Estimated by a model fitted to DFT

zinc-blende InP, Sc on In's site next to interstitial Cl; ML-estimated HSE06; fixed-charge binding energy (q = -1): 0.33 eV
α-quartz SiO2, nearest-neighbour configuration of N on the O sublattice and one Ca atom in place of a host Si atom; surrogate HSE06; binding energy for Ca_Si(0) + N_O(+1) → Ca_Si–N_O(+1): 3.72 eV
hafnon, HfSiO4, Be on Hf's site next to P on Si's site; surrogate HSE06; binding energy associated with Be_Hf(-2) + P_Si(+1) → Be_Hf–P_Si(-1): 1.13 eV
zinc-blende AlAs, extra H atom between lattice sites and a single Li interstitial on neighbouring sites; ML-predicted HSE06; association energy for H_i(-1) + Li_i(+1) → H_i–Li_i(0): 0.79 eV